# Machine-learning estimates (not calculations)

According to ML-r²SCAN, amorphous Si76Al19Mg5 oxide (remark: a learned potential made the glass) has an E_form of -2.94 eV atom⁻¹.